# Output of a DFT surrogate for real and hypothetical materials (not simulated directly)

1. orthorhombic AuBa2S2SbTe2 (Cmcm, orthorhombic): ML-r2SCAN+rVV10 estimated band-gap deformation potential dE_g/d ln V 1.23 eV